Output of a DFT surrogate.

Compound, Symmetry, Case, Functional, Remark, Result
TlVO2(SO3), Pna21, -, ML-DFT (r2SCAN), -, electron effective mass 6.3 mₑ
KBa3CaGa3N6, R-3m, (10-11) surface, ML-DFT (r2SCAN), -, surface formation energy 0.69 J/m^2
Ca2Pt3S8, R-3m, "neutral missing sulfur atom, in the sulfur-rich limit", ML-DFT (r2SCAN), -, formation enthalpy 1.88 eV
AlSi8As, Pmn21, (110) surface, ML-r²SCAN+rVV10, -, ionization potential (IP) 5.03 eV
ZnCo2MoPN, P-1, "Mo and Co on each other's sites, charge: 0", ML-DFT (r2SCAN), -, E_f (close antisite pair) 2.22 eV
amorphous S56Zr32Ga12 oxide, -, -, ML-DFT (r2SCAN), a learned potential made the glass, low-frequency dielectric constant 8.8
Ag(111)–monolayer GaSe interface, -, -, ML-r²SCAN+rVV10, -, unrelaxed work of separation W_sep 0.50 J/m^2
NiAs2/CdZnTe2(001), -, -, ML-DFT (r2SCAN), -, interfacial energy γ 0.98 J/m^2
Ti3Sn7O20, Cmmm, -, ML-DFT (r2SCAN), -, static k value 22.0
TiSb2/ZnO(000-1), -, -, ML-r²SCAN with HSE06 band edges, this method failed a lab check, n-SBH 0.24 eV
amorphous Al0.73Te0.27O1.64, -, -, ML-r²SCAN+rVV10, a learned potential made the glass, energy of formation -2.56 eV/atom
RhTaO4, P-421m, -, ML-DFT (r2SCAN), -, predicted energy band gap 1.25 eV